Surrogate-model predictions for materials that may not exist (not simulated directly).

crystal & method & remark & unrelaxed W_ad [J/m²] \\
\hline
Al3Cr in contact with a-Al2O3, with 4.5 O/nm² at the interface & ML-r2SCAN meta-GGA & a learned potential made the glass & 2.09 \\
largely disordered Cd in contact with a-HfO2, with 2 O/nm² at the interface & ML-r2SCAN meta-GGA & a learned potential made the glass & 2.16 \\
W3Tl in contact with a-HfSiO4 & ML-r2SCAN meta-GGA & a learned potential made the glass & 0.50 \\
Ir3Sr in contact with a-Al2O3 & ML-r2SCAN meta-GGA & a learned potential made the glass & 1.66 \\
crystalline MoNi in contact with a-HfO2 & ML-r2SCAN meta-GGA & a learned potential made the glass & 2.63 \\
crystalline Ti3TaC4 in contact with a-Al2O3 & ML-r2SCAN meta-GGA & a learned potential made the glass & 1.11 \\
IrZr on amorphous Al2O3 & ML-r2SCAN meta-GGA & a learned potential made the glass & 2.96 \\
CdTa in contact with a-Al2O3 & ML-r2SCAN meta-GGA & a learned potential made the glass & 0.74 \\
crystalline NbZrN2 in contact with a-ZrO2 & ML-r2SCAN meta-GGA & a learned potential made the glass & 2.41 \\
crystalline Zr3MoC4 in contact with a-HfO2 & ML-r2SCAN meta-GGA & a learned potential made the glass & 1.80 \\
VW on amorphous HfSiO4 with 2 O/nm² between them & ML-r2SCAN meta-GGA & a learned potential made the glass & 1.93 \\
crystalline IrMo in contact with a-ZrO2 & ML-r2SCAN meta-GGA & a learned potential made the glass & 2.99 \\